Approximate values from a learned model:

With ML-HSE06 with spin–orbit coupling, we obtain for Ge/Zn0.8125Cd0.1875Se on Zn0.0625Cd0.9375S(110) a predicted E_g(Ge) of 0.304 eV. With ML-HSE06 with spin–orbit coupling, we obtain for an AlAs0.625P0.375/InP heterostructure, pseudomorphic on InP(001) a predicted E_g(AlAs0.625P0.375) of 1.54 eV. Calculations on an In0.625Al0.375As/GaAs0.4375Sb0.5625 heterostructure, pseudomorphic on GaAs(001) with ML-HSE06 with spin–orbit coupling yield a predicted E_g(In0.625Al0.375As) of 1.20 eV. Calculations on an Al0.375Ga0.625P/In0.125Al0.875P0.75Sb0.25 heterostructure, pseudomorphic on Al0.75Ga0.25As(110) with ML-HSE06 with spin–orbit coupling yield a predicted E_g(Al0.375Ga0.625P) of 1.86 eV. With ML-HSE06 with spin–orbit coupling, we obtain for an AlSb/In0.4375Ga0.5625As0.125Sb0.875 heterostructure, pseudomorphic on GaSb(001) a predicted E_g(AlSb) of 1.45 eV. With ML-HSE06 with spin–orbit coupling, we obtain for a Cd0.625Mg0.375S0.1875Se0.8125/In0.6875Ga0.3125P0.875Sb0.125 heterostructure, pseudomorphic on In0.625Al0.375As(001) a predicted E_g(Cd0.625Mg0.375S0.1875Se0.8125) of 2.13 eV. With ML-HSE06 with spin–orbit coupling, we obtain for a Sn0.1875Ge0.8125/Si0.3125Ge0.6875 heterostructure, pseudomorphic on In0.125Ga0.875As(001) a predicted E_g(Sn0.1875Ge0.8125) of 0.386 eV. Calculations on a Si/Si0.9375Ge0.0625 heterostructure, pseudomorphic on Si0.75Ge0.25(001) with ML-HSE06 with spin–orbit coupling yield a predicted E_g(Si) of 0.97 eV. With ML-HSE06 with spin–orbit coupling, we obtain for an In0.375Ga0.625As0.8125Sb0.1875/Ge heterostructure, pseudomorphic on In0.5625Al0.4375As(001) a predicted E_g(In0.375Ga0.625As0.8125Sb0.1875) of 0.459 eV. With ML-HSE06 with spin–orbit coupling, we obtain for an InAs0.5Sb0.5/InAs heterostructure, pseudomorphic on Ge(110) a predicted E_g(InAs0.5Sb0.5) of 0.093 eV. Calculations on CdS0.5Se0.5/In0.1875Ga0.8125As0.0625P0.125Sb0.8125 on In0.875Al0.125As(001) with ML-HSE06 with spin–orbit coupling yield a predicted E_g(CdS0.5Se0.5) of 1.63 eV. Calculations on an In0.0625Ga0.9375P0.5625Sb0.4375/In0.3125Al0.6875As0.3125P0.6875 heterostructure, pseudomorphic on InP(001) with ML-HSE06 with spin–orbit coupling yield a predicted E_g(In0.0625Ga0.9375P0.5625Sb0.4375) of 1.01 eV. With ML-HSE06 with spin–orbit coupling, we obtain for an InAs0.75Sb0.25/InAs heterostructure, pseudomorphic on GaAs(001) a predicted E_g(InAs0.75Sb0.25) of 0.130 eV. With ML-HSE06 with spin–orbit coupling, we obtain for InAs0.9375P0.0625/In0.9375Ga0.0625P on InP(110) a predicted E_g(InAs0.9375P0.0625) of 0.410 eV. With ML-HSE06 with spin–orbit coupling, we obtain for GaSb/In0.375Al0.625As on GaSb(001) a predicted E_g(GaSb) of 0.59 eV. Calculations on a GaAs0.6875Sb0.3125/Ge heterostructure, pseudomorphic on Ge(001) with ML-HSE06 with spin–orbit coupling yield a predicted E_g(GaAs0.6875Sb0.3125) of 0.87 eV.